| Crystal | Symmetry | Method | Bulk elastic modulus [GPa] |
|---|---|---|---|
| monoclinic Al3 Hg1 Na11 Se13 Sn1 | Pm, no. 6 | ML-r²SCAN+rVV10 | 27.0 |